At the ML-r²SCAN+rVV10 level, Li$_{3}$PO$_{4}$(110) covered by NiAl(110) (remark: this method failed a lab check) shows a work of separation W$_{sep}$ of 0.49 J/m^2. According to ML-r²SCAN+rVV10, Ta-terminated Ta$_{2}$N(0001) covered by Ni(111) (remark: this method failed a lab check) has a work of separation W$_{sep}$ of 5.75 J/m^2.